- β-Al0.25In0.25Ga1.5O3/β-(Al0.25Ga0.75)2O3 grown on β-AlGaO3(010): an ML model of a dielectric-dependent hybrid+SOC (remark: this method failed a lab check) valence band offset (β-Al0.25In0.25Ga1.5O3 relative to β-Al0.5Ga1.5O3) 0.0 eV
- BaTiO3/La0.5Bi0.5AlO3 on NaTaO3(001): an ML model of a dielectric-dependent hybrid+SOC (remark: this method failed a lab check) valence band offset (BaTiO3 relative to La0.5Bi0.5AlO3) 0.1 eV